Estimated by a model fitted to DFT

* bixbyite In2O3, Y-on-In substitution with an interstitial Cl atom as its nearest neighbour: ML-estimated HSE06 Fermi-level-dependent binding energy at the host's own trapped hole's level 0.26 eV
* c-Si, nearest-neighbour pair of a single Si interstitial and interstitial Cu: surrogate HSE06 (remark: shallow levels aren't counted) ε(+1/0) measured down from the conduction band edge 0.68 eV
* bixbyite Y2O3, H atom at an interstitial site beside a H atom at an interstitial site: ML-estimated HSE06 (remark: shallow levels aren't counted) position of the +2/0 level above the VBM 2.93 eV
* cubic GaAs, Zr on the Ga sublattice adjacent to one I atom in place of a host As atom: ML-predicted HSE06 association energy for I_As(0) + Zr_Ga(+1) → I_As–Zr_Ga(+1) 0.31 eV
* BeO (P63mc), S migration by the vacancy mechanism, wurtzite, on O's site, paired with a vacancy of O, charge +2: surrogate r2SCAN migration barrier 2.9 eV
* 4H-SiC, Ga on C's site next to Ga on Si's site: ML-predicted HSE06 (remark: shallow levels aren't counted) transition level above valence band (-1/-2) 2.2 eV
* monoclinic ZrO2, Ba on Zr's site next to S on O's site: ML-estimated HSE06 binding energy (positive if they attract) (Fermi level at the host's own trapped hole's level) 0.95 eV
* zinc-blende BN, Fe_i interstitial paired with a H_i interstitial: ML-HSE06 energy gain upon Fe_i(+1) + H_i(+1) → Fe_i–H_i(+2) -0.07 eV
* InP, interstitial Ni atoms in the +1 charge state, zinc-blende: ML-HSE06 rate-limiting migration barrier 0.54 eV
* zinc-blende ZnTe, Ti_Zn substitutional defect directly beside B at a site normally held by Zn: estimated HSE06 (remark: shallow levels aren't counted) location of ε(+3/+2) above the valence band edge 0.14 eV
* HfSiO4 (I41/amd), Sr migration by the interstitial mechanism, zircon-type, charge +2: ML-HSE06 kinetic barrier to long-range diffusion 0.47 eV
* polar orthorhombic HfO2, Se_O-W_Hf complex: ML-estimated HSE06 (remark: shallow levels aren't counted) energy of the +6/+4 transition above the valence band top 0.69 eV
* wurtzite ZnO (P63mc), Y on Zn's site next to interstitial Cr: ML-HSE06 energy released by the reaction Y_Zn(+1) + Cr_i(+3) → Y_Zn–Cr_i(+4) -1.46 eV
* 2H-aluminum nitride, P dopant on a N site neighboring a vanadium interstitial: ML-predicted HSE (remark: shallow levels aren't counted) ε(+2/+1) − Ev 2.77 eV
* alpha-quartz SiO2 (P3221), extra, interstitial O atom beside an extra, interstitial C atom: surrogate HSE06 binding energy at E_F = the valence band's top 0.87 eV
* β-Ga2O3, Sc_Ga-V_Ga complex: surrogate HSE06 Fermi-level-dependent binding energy at the host's own trapped hole's level -0.61 eV